Estimated by a model fitted to DFT

When the nearest-neighbour configuration of substitutional C on the B site and a single Hf atom replacing B in h-BN is calculated with estimated HSE06 (remark: shallow levels aren't counted), the 0/-1 level, VBM-referenced is 4.56 eV.
We ran ML-HSE06 on a Ta_Ti substitution beside Al on the Ti site in anatase TiO2 (remark: shallow levels aren't counted) and found that its transition level above valence band (+2/+1) is 0.57 eV.
When a complex of the Li-on-Si substitution and an extra Li atom between lattice sites at nearest-neighbour separation in quartz (SiO2) [P3221] is calculated with surrogate HSE06 (remark: shallow levels aren't counted), the +2/+1 thermodynamic level (from VBM) is 0.35 eV.
When Si replacing a Zr atom beside Ge at a Zr site in monoclinic ZrO2 is calculated with ML-predicted HSE06 (remark: shallow levels aren't counted), the +2/+1 level, VBM-referenced is 0.35 eV.
When N on O's site next to interstitial F in MgO [Fm-3m] is calculated with ML-predicted HSE06 (remark: shallow levels aren't counted), the ε(+3/+2) − E_V is 0.45 eV.
When a nearest-neighbor pair of a Ni atom occupying a W site and Ag at a W site in bulk 2H-WS2 is calculated with ML-estimated HSE06 (remark: shallow levels aren't counted), the ε(-2/-3) − E_V is 1.35 eV.
When a nearest-neighbor pair of a Ni interstitial and a Be atom occupying a Si site in diamond cubic Si is calculated with ML-predicted HSE06 (remark: shallow levels aren't counted), the location of ε(-1/-2) above the valence band edge is 0.84 eV.
We ran ML-HSE06 on the Mg_Al-Zn_Al pair in θ-Al2O3 (remark: shallow levels aren't counted) and found that its -1/-2 ionization level above the VBM is 1.68 eV.
When Br replacing an As atom next to N replacing an As atom in zinc-blende AlAs is calculated with ML-predicted HSE06 (remark: shallow levels aren't counted), the +1/0 thermodynamic level (from VBM) is 1.38 eV.
When Mn substituting for Ga beside a Ge_Ga substitution in β-Ga2O3 [C2/m] is calculated with ML-estimated HSE06 (remark: shallow levels aren't counted), the ε(+2/+1) − E_V is 1.35 eV.
When Ta on Hf's site next to interstitial Be in ferroelectric orthorhombic HfO2 is calculated with ML-HSE06 (remark: shallow levels aren't counted), the thermodynamic +1/0 level above the valence band is 4.52 eV.
We ran ML-estimated HSE06 on Na on Ga's site next to interstitial O in 3C-GaP (remark: shallow levels aren't counted) and found that its E(-1/-2) − E_VBM is 0.78 eV.
We ran ML-estimated HSE06 on one Be atom in place of a host In atom and the Cr interstitial side by side in zinc-blende InP (remark: shallow levels aren't counted) and found that its ε(+1/0) referenced to the valence band edge is 0.8 eV.
We ran ML-predicted HSE06 on the Fe-on-C substitution adjacent to B at a site normally held by Si in 4H-SiC (remark: shallow levels aren't counted) and found that its energy of the -1/-2 transition above the valence band top is 2.86 eV.
We ran surrogate HSE06 on the Mg_Ga-Re_Ga pair in crystalline InGaZnO4, with Ga and Zn ordered in rows (remark: shallow levels aren't counted) and found that its +3/+2 ionization level above the VBM is 1.57 eV.
We ran ML-estimated HSE06 on the P-on-Zr substitution adjacent to one Al atom in place of a host Hf atom in HfZrO4 [Pc] (an ordered alloy) (remark: shallow levels aren't counted) and found that its location of ε(0/-2) above the valence band edge is 4.52 eV.
We ran estimated HSE06 on Ba on Zn's site next to interstitial C in zinc-blende ZnS [F-43m] (remark: shallow levels aren't counted) and found that its 0/-1 ionization level above the VBM is 2.5 eV.
When a complex of the Sn_Al substitutional defect and a single O atom replacing N at nearest-neighbour separation in wurtzite AlN is calculated with ML-HSE06 (remark: shallow levels aren't counted), the transition level above valence band (0/-2) is 5.26 eV.
When a nearest-neighbor pair of Na at a Mo site and Mg at a Mo site in bulk 2H-MoS2 is calculated with ML-HSE06 (remark: shallow levels aren't counted), the thermodynamic charge transition level (-2/-3) from the valence band is 1.17 eV.
When Be on Ce's site next to Ti on Ce's site in ceria (CeO2) [Fm-3m] is calculated with surrogate HSE06 (remark: shallow levels aren't counted), the position of the +3/+2 level above the VBM is 0.51 eV.
When a vacancy on the As site beside Sc substituting for Ga in zinc-blende GaAs is calculated with estimated HSE06 (remark: shallow levels aren't counted), the +1/-1 charge-state transition energy above the VBM is 0.72 eV.
When the Y-on-Ge substitution and Cu substituting for Ge on neighbouring sites in α-quartz GeO2 is calculated with estimated HSE06 (remark: shallow levels aren't counted), the transition level above valence band (-1/-2) is 2.95 eV.
When interstitial O beside Nb substituting for Hf in zircon-type HfSiO4 is calculated with surrogate HSE06 (remark: shallow levels aren't counted), the (+2/+1) level measured from the valence band maximum is 0.44 eV.
When interstitial Ga next to interstitial O in hexagonal GaN is calculated with ML-estimated HSE06 (remark: shallow levels aren't counted), the E(+1/-1) − E_VBM is 2.99 eV.